Approximate values: calculated results with some random noise added.

Approximate LDA (VASP, on a learned potential's structure, grain ang: 13, mesh ang: 16, relaxed ang: 9) | a Σ13(320) grain boundary in Mo with vacancies at both the loose site and the tight site | per-defect segregation energy | -1.4 eV
Using approximate LDA (Quantum ESPRESSO, on a learned potential's structure), we find that the per-defect segregation energy for a Σ9(221) grain boundary in Cu with S for its tight atom is about -0.99 eV.
What does approximate r²SCAN+rVV10 with HSE06 band edges give for the n-type Schottky barrier of P-3m1 HfTe2(0001)/C2/m In2Ge2O7(110) (remark: this method failed a lab check: a barrier's change between two metals on one substrate)? 0.37 eV.
The approximate r²SCAN (Ansatz, on a learned potential's structure, mesh ang: 11.9) number for the per-defect segregation energy of a Σ13(134) grain boundary in rhodium with sulfur segregated to interstitial site 3 is -2.6 eV.
Approximate r²SCAN with HSE06 band edges | Si(100) covered by Ca3Au (remark: this method failed its lab check) | p-type Schottky barrier | about 0.94 eV
Within approximate HSE06 + SOC, the conduction band offset of the second layer with respect to the first layer for the In0.125Al0.6875Ga0.1875As0.5625P0.4375/InAlP (In fraction 0.4375) interface on GaAs(001) comes to -0.23 eV.
Applied to an interstitial N atom next to an interstitial N atom in 4H-carborundum (remark: N_i can rearrange into a lower defect), approximate HSE06 hybrid DFT gives the E_bind (energy released on pairing) for neutral defects as 1.8 eV.
Here the diffusion activation energy Q for Ta migration by the vacancy mechanism in Ag (Fm-3m, fcc, on Ag's site, paired with a vacancy of Ag) (remark: The lowest form has the vacancy as far from the guest as the definition allows, so they may repel, and be kept together only by the definition) is given by approximate r2SCAN meta-GGA as about 1.49 eV.
For the segregation energy relative to the bulk of the antimony interstitial at site 1 (3 Ti and 5 Ge neighbours) in an amorphous Ti0.50Ge0.50 contact layer on germanium (sample 1), approximate r²SCAN (VASP, relaxed) yields about -0.96 eV.
Based on approximate r2SCAN meta-GGA, the E(+/3+) - E_VBM for Ta replacing Hf next to an O vacancy in ordered Hf0.5Zr0.5O2 (#7, atomically ordered alloy) is estimated at 3.23 eV.
The E_bind (energy released on pairing) for (O_F-V_Ca)^2- formed from O_F^0 + V_Ca^2- obtained with approximate HSE06 hybrid DFT for O replacing F next to a Ca vacancy in fluorite calcium difluoride (remark: O_F–v_Ca can rearrange into a lower defect) is about 0.15 eV.
Q: What is the approximate dielectric-dependent hybrid + SOC valence band offset of the first layer with respect to the second layer for the KTaO3/NaTaO3 interface on SrTiO3(001)? A: 0.05 eV.
The approximate r2SCAN meta-GGA value of the segregation energy from bulk Ge for Mg_Ge or Mg_Si at the Ge/Si0.25Ge0.75(001) heterointerface (1.59×10¹⁴ cm⁻²) (remark: the alloy is an ordered stand-in) is 0.0 eV.
